Values estimated by a neural network (not first-principles results).

Task: estimate the ML-RPBE result for the (101) surface of HfNiSi [Pnma].
Answer: RPBE adsorption energy of C 1.8 eV

Q: What does ML-RPBE give for a CuTaO4(0001) slab [P622, no. 177]?
A: The RPBE adsorption energy of H is -2.2 eV.

Task: estimate the ML-BEEF-vdW, on RPBE's structures result for the (130) surface of TiGe2 [Cmcm].
Answer: BEEF-vdW hydrogen adsorption energy E_ads 0.0 eV

Q: What does ML-RPBE give for a Ru6Co7(0001) slab [R-3m, no. 166]?
A: The RPBE adsorption energy of O is -0.2 eV.

Task: estimate the ML-RPBE result for a Rb2AsTe2(100) slab [C2/m, no. 12].
Answer: RPBE adsorption energy of O 1.2 eV

Task: estimate the ML-RPBE result for the (10-10) surface of Ti6CoS2 [P-62m].
Answer: energy of adsorption of H2O (GGA-RPBE) -0.9 eV

Task: estimate the ML model of the study of adsorption in HSE06+D4 (starting from r2SCAN's structures) result for a Pa7Al19V4Fe7(11-1) slab [P2, no. 3].
Answer: H adsorption energy (HSE06+D4) -1.0 eV

Q: What does ML-DFT (r2SCAN) give for a HfTa3B4(100) slab [Pm-3m, no. 221]?
A: The ΔE_Cl* (r2SCAN) is -2.6 eV.